Machine-learning estimates, not calculations

[ML-estimated hybrid DFT (HSE06)] rutile titanium(IV) oxide, C(Ti)–Nb(Ti) complex (remark: shallow levels aren't counted): triple donor level (3+/2+) above E_v = 0.33 eV